These calculated values have been blurred a little, so none is exact

4H-SiC, P on Si's site next to Sc on Si's site by approximate HSE06 → energy released by the reaction P_Si(+1) + Sc_Si(-1) → P_Si–Sc_Si(0) 0.82 eV
In0.5Ga0.5As, with In and Ga in alternate (001) planes (the real alloy is mostly random), vacancy on the In sublattice as a nearest neighbour of the As monovacancy by approximate HSE06 (remark: v_In can rearrange into a lower defect) → energy released by the reaction v_As(+1) + v_In(-1) → v_As–v_In(0) 1.64 eV
monoclinic HfO2, extra, interstitial lithium atom by approximate HSE06 (remark: some electrons of Li_i(-1) may be the host's own) → energy of the +1/-1 transition above the valence band top 5.29 eV
AlN in P63mc, In atom at an interstitial site in charge state +3, wurtzite by approximate r2SCAN (remark: r2SCAN's barrier changed by +0.38 eV from the smaller supercell to the larger, so it may not be converged in the cell's size; In r2SCAN a form with the displaced host atom further from the guest, or the host further rearranged, lies up to 0.3 eV below the lowest compact form) → kinetic barrier to long-range diffusion (within the (0 0 1) plane) 2.55 eV
θ-Al2O3, La interstitial carrying total charge +3 by approximate HSE06 → migration enthalpy (along [0 1 0]) 2.03 eV
β-Si3N4 in P63/m, nearest-neighbor pair of an oxygen interstitial and a silicon vacancy by approximate HSE06 (remark: v_Si–O_i(-2) can rearrange into a lower defect; v_Si–O_i can rearrange into a lower defect; v_Si can rearrange into a lower defect) → association energy for v_Si(-2) + O_i(0) → v_Si–O_i(-2) 1.43 eV
hexagonal La2O3 in P-3m1, Si on La's site next to a vacancy of O by approximate HSE06 → binding energy associated with Si_La(+1) + v_O(0) → Si_La–v_O(+1) 0.29 eV
GaP, As_int^+1, zinc-blende by approximate r2SCAN → activation energy for migration (in all three dimensions) 0.87 eV
cubic In2O3, F_O-N_O pair by approximate HSE06 → complex binding energy, F_O(+1) + N_O(+1) → F_O–N_O(+2) -0.57 eV
zinc-blende GaAs, O in place of one As atom paired with Zn at a Ga site by approximate HSE06 (remark: the host may rearrange around O_As(-1)) → binding energy (Fermi level at the conduction band's bottom) -0.17 eV
InGaZnO4 in P2/m, Mg at a Zn site beside Li on the Zn site, an ordered alloy by approximate HSE06 → binding energy (attraction positive) for Li_Zn(0) + Mg_Zn(0) → Li_Zn–Mg_Zn(0) 0.19 eV
h-BN in P63/mmc, B on the N site by approximate HSE06 → -1/-2 thermodynamic level (from VBM) 4.86 eV
Ga2O3 in C2/m, N hopping via vacancies, β-phase, on O's site, paired with a vacancy of O, charge -1 by approximate HSE06 → migration energy (along [0 1 0]) 4.08 eV
zinc-blende SiGe in F-43m, P on the Ge sublattice and one F atom in an interstitial position on neighbouring sites, an ordered alloy by approximate HSE06 (remark: P_Ge–F_i(+2) can rearrange into a lower defect; at or just beyond a band edge in HSE06) → charge transition level (+2/0) below the conduction band minimum 1.14 eV
α-quartz SiO2, N_O-V_O complex by approximate HSE06 (remark: N_O–v_O(+2) has rearranged away from the named sites) → charge-conserving binding energy for N_O(0) + v_O(+2) → N_O–v_O(+2) 0.99 eV
diamond cubic Si in Fd-3m, C at a site normally held by Si and the Zn-on-Si substitution on neighbouring sites by approximate HSE06 → pair binding energy (C_Si(0) + Zn_Si(0) → C_Si–Zn_Si(0)) 0.75 eV